# Output of a DFT surrogate

| Compound | Space group | System | Theory | Result |
|---|---|---|---|---|
| Y2HfMn3 | P4/mmm | - | ML-r2SCAN | formation energy with SOC -0.02 eV/atom |
| La6Ce3CoSn7 | I-42m | - | ML-r2SCAN | real permittivity ε′ at 633 nm 4.8 |
| Ba2Pd6GaAl | R-3m | - | ML-r2SCAN | atomic volume 21.7 A^3/atom |
| LuScRu2 | Fm-3m | - | ML-r2SCAN | cohesive energy (E_coh) 5.75 eV/atom |
| Sn2TlPaS5 | P1 | - | ML-r2SCAN shifted to the HSE06 gap | real part of the refractive index for E ∥ c at 589 nm 3.25 |
| BeF3 | C2 | - | ML-r2SCAN+rVV10 | cohesive energy per atom with spin-orbit coupling (SOC) 4.39 eV/atom |
| V2B2O5 | P-1 | at 300 K | ML-r2SCAN+U | CV per unit volume 2.62 MJ/(m³ K) |
| La2AgAlB9 | I4/mmm | - | ML-r2SCAN | atomic volume 11.8 A^3/atom |